Surrogate-model predictions

cubic HfIr3(111)/trigonal Hf2N2S(0001) interface | ML-estimated r²SCAN+rVV10 (remark: this method failed a lab check: work of separation) | work of interfacial separation: 2.68 J m⁻²
orthorhombic RuAs2(001)/cubic Rb2Te(111) interface | ML-estimated r²SCAN+rVV10 | work of interfacial separation: 0.58 J m⁻²
Pnma PtSi(101) on I41/amd ThCl4(100) | ML-estimated r²SCAN+rVV10 (remark: this method failed a lab check: work of separation) | work of interfacial separation: 0.31 J m⁻²
Pnma CuSbS2(001) on Cmce FeSi2(110) | ML-estimated r²SCAN+rVV10 | work of interfacial separation: 1.25 J m⁻²
tetragonal CoPt(100)/rhombohedral NaTlO2(10-14) interface | ML-estimated r²SCAN+rVV10 (remark: this method failed a lab check: work of separation) | work of interfacial separation: 2.1 J m⁻²
hexagonal Hf5Al3N(10-10)/tetragonal TiH2(101) interface | ML-estimated r²SCAN+rVV10 | work of interfacial separation: 2.51 J m⁻²
cubic Na(110)/cubic ZnAl2S4(110) interface | ML-estimated r²SCAN+rVV10 (remark: this method failed a lab check: work of separation) | work of interfacial separation: 0.85 J m⁻²
MoC(10−10)–Be(0001) interface | ML-estimated r²SCAN+rVV10 (remark: this method has passed no lab check, and failed one on pairs that react) | work of separation (WoS): 4.48 J m⁻²
Pnma PdSi(011) on I4/mmm TiGa3(101) | ML-estimated r²SCAN+rVV10 | work of interfacial separation: 2.39 J m⁻²
hexagonal WC(10-10)/W(110) (Im-3m) interface | ML-estimated r²SCAN+rVV10 | work of interfacial separation: 6.01 J m⁻²
cubic V3Si(100)/W(100) (Im-3m) interface | ML-estimated r²SCAN+rVV10 | work of interfacial separation: 6.1 J m⁻²
Pm-3m TbMg(100) on Fm-3m CaO(100) | ML-estimated r²SCAN+rVV10 (remark: this method failed a lab check: work of separation) | work of interfacial separation: 1.1 J m⁻²
cubic YPt2(111)/cubic Ge(100) interface | ML-estimated r²SCAN+rVV10 (remark: this method failed a lab check: work of separation) | work of interfacial separation: 2.68 J m⁻²
tetragonal NbAs(001)/cubic CoSi(100) interface | ML-estimated r²SCAN+rVV10 | work of interfacial separation: 4.15 J m⁻²
hexagonal LaSeF(0001)/orthorhombic Cu3AsS4(010) interface | ML-estimated r²SCAN+rVV10 | work of interfacial separation: 0.44 J m⁻²
cubic SnTe(111)/cubic Cs2TeBr6(111) interface | ML-estimated r²SCAN+rVV10 | work of interfacial separation: 0.22 J m⁻²
I4/mcm CuAl2(211) on R-3m Sb(0001) | ML-estimated r²SCAN+rVV10 | work of interfacial separation: 0.88 J m⁻²
cubic TmAu(110)/cubic HoHg(100) interface | ML-estimated r²SCAN+rVV10 | work of interfacial separation: 2.32 J m⁻²
tetragonal IrO2(100)/TiO2(110) (P42/mnm) interface | ML-estimated r²SCAN+rVV10 (remark: this method failed a lab check: work of separation) | work of interfacial separation: 0.67 J m⁻²
P63/mcm Ta5N6(0001) on P-31m Ta2N(0001) | ML-estimated r²SCAN+rVV10 | work of interfacial separation: 3.35 J m⁻²
Pm-3m MgAg(110) on Fd-3m SrPd2(111) | ML-estimated r²SCAN+rVV10 | work of interfacial separation: 1.85 J m⁻²
Cmcm BaPd(010) on Fm-3m Co2MnAl(100) | ML-estimated r²SCAN+rVV10 | work of interfacial separation: 1.76 J m⁻²
hexagonal Nb5N6(0001)/hexagonal AlB2(0001) interface | ML-estimated r²SCAN+rVV10 | work of interfacial separation: 3.18 J m⁻²
hexagonal Hf2S(0001)/InSe(0001) (P63/mmc) interface | ML-estimated r²SCAN+rVV10 (remark: this method failed a lab check: work of separation) | work of interfacial separation: 2.56 J m⁻²
hexagonal AuSn(0001)/cubic YMg(100) interface | ML-estimated r²SCAN+rVV10 | work of interfacial separation: 3.52 J m⁻²
KTaO3(110)–Sr(111) interface | ML-estimated r²SCAN+rVV10 (remark: this method failed a lab check: a work of adhesion's change between two substrates) | work of separation (WoS): 1.15 J m⁻²
cubic Mo3Ge(100)/cubic MgSc2S4(100) interface | ML-estimated r²SCAN+rVV10 (remark: this method failed a lab check: work of separation) | work of interfacial separation: 1.54 J m⁻²
orthorhombic CoB(001)/cubic KCl(100) interface | ML-estimated r²SCAN+rVV10 (remark: this method failed a lab check: work of separation) | work of interfacial separation: 0.53 J m⁻²
orthorhombic Pd3S(001)/cubic KF(100) interface | ML-estimated r²SCAN+rVV10 (remark: this method failed a lab check: work of separation) | work of interfacial separation: 0.49 J m⁻²
Pnma CoB(210) on Pm-3m TbZn(100) | ML-estimated r²SCAN+rVV10 | work of interfacial separation: 3.55 J m⁻²
tetragonal W5Si3(110)/orthorhombic Ag2SO4(011) interface | ML-estimated r²SCAN+rVV10 (remark: this method failed a lab check: work of separation) | work of interfacial separation: 2.01 J m⁻²
tetragonal MnAl(001)/cubic Co2MnAl(100) interface | ML-estimated r²SCAN+rVV10 | work of interfacial separation: 5.44 J m⁻²